Surrogate-model predictions

Fdd2 PdF4(100) on P63/m LaBr3(10-10); surrogate r2SCAN+rVV10; ideal work of separation (W_sep) 1 J/m^2
orthorhombic YCuS2(100) deposited on orthorhombic Sr3Sn2O7(100); surrogate r2SCAN+rVV10; ideal work of separation (W_sep) 0.77 J/m^2
tetragonal RbAgO(101) deposited on 1:2 ordered perovskite Ba3MgNb2O9(0001); surrogate r2SCAN+rVV10; ideal work of separation (W_sep) 0.96 J/m^2
Fdd2 Sr3As4(110) on Pm-3m RbAu(110); surrogate r2SCAN+rVV10; ideal work of separation (W_sep) 0.73 J/m^2
MAX-phase Zr2InN(0001) deposited on ε-GaSe(0001); surrogate r2SCAN+rVV10 (remark: this method failed a lab check: work of separation); ideal work of separation (W_sep) 1.59 J/m^2
cubic RhSi(100) deposited on orthorhombic Pd7Se4(100); surrogate r2SCAN+rVV10; ideal work of separation (W_sep) 2.59 J/m^2
Im-3m Ta(110) on P-3m1 SrMg2N2(10-11); surrogate r2SCAN+rVV10 (remark: this method failed a lab check: work of separation); ideal work of separation (W_sep) 1.4 J/m^2
Pnma BaCl2(001) on F-43m ZnSe(111)B; surrogate r2SCAN+rVV10; ideal work of separation (W_sep) 0.63 J/m^2
orthorhombic ScGe(001) deposited on body-centered cubic Mo(110); surrogate r2SCAN+rVV10; ideal work of separation (W_sep) 3.38 J/m^2
cubic HfB12(111) deposited on tetragonal CaHCl(001); surrogate r2SCAN+rVV10 (remark: this method failed a lab check: work of separation); ideal work of separation (W_sep) 0.31 J/m^2
Y(0001) bonded to La2SiO5(−101); surrogate r2SCAN+rVV10 (remark: this method failed a lab check: a work of adhesion's change between two substrates); separation work 1.49 J/m^2
face-centered cubic Pt(111) deposited on cubic LuPd(111); surrogate r2SCAN+rVV10; ideal work of separation (W_sep) 4.33 J/m^2
cubic Laves phase MgCu2(110) deposited on cubic HfRu(110); surrogate r2SCAN+rVV10; ideal work of separation (W_sep) 3.34 J/m^2
hexagonal NbAu2(11-20) deposited on cubic AuZn(111); surrogate r2SCAN+rVV10; ideal work of separation (W_sep) 2.74 J/m^2
γ-Ni(111) deposited on TiO2(101) (I4_1/amd); surrogate r2SCAN+rVV10 (remark: this method failed a lab check: work of separation); ideal work of separation (W_sep) 1.22 J/m^2
C2/m CoGe(110) on Pm-3m CoAl(110); surrogate r2SCAN+rVV10; ideal work of separation (W_sep) 3.75 J/m^2
P212121 BeO2H2(101) on Pa-3 RuTe2(111); surrogate r2SCAN+rVV10; ideal work of separation (W_sep) 0.39 J/m^2
orthorhombic Nb2C(201) deposited on H-phase Ti2AlN(0001); surrogate r2SCAN+rVV10; ideal work of separation (W_sep) 4.57 J/m^2
trigonal ZrTe2(0001) deposited on tetragonal Ba2ZrO4(110); surrogate r2SCAN+rVV10 (remark: this method failed a lab check: work of separation); ideal work of separation (W_sep) 0.37 J/m^2
P63/mmc Ti(10-10) on P42/mnm MgF2(100); surrogate r2SCAN+rVV10 (remark: this method failed a lab check: work of separation); ideal work of separation (W_sep) 1.33 J/m^2
cubic Fe(110) deposited on cubic Si(111); surrogate r2SCAN+rVV10 (remark: this method failed a lab check: work of separation); ideal work of separation (W_sep) 3.29 J/m^2
hexagonal NbN(10-10) deposited on cubic BaMoO3(111); surrogate r2SCAN+rVV10; ideal work of separation (W_sep) 2.98 J/m^2
cubic CoAl(100) deposited on tetragonal BaTe3(001); surrogate r2SCAN+rVV10 (remark: this method failed a lab check: work of separation); ideal work of separation (W_sep) 2.76 J/m^2
Os(0001) bonded to Sc-terminated ScB2(11−21); surrogate r2SCAN+rVV10 (remark: this method has passed no lab check, and failed one on pairs that react); separation work 3.08 J/m^2